# A fitted model's guesses (not calculations)

With ML-r2SCAN+rVV10, we obtain for Ga1 Sb3 Se6 (No. 36) an enthalpy of formation of -0.32 eV atom⁻¹.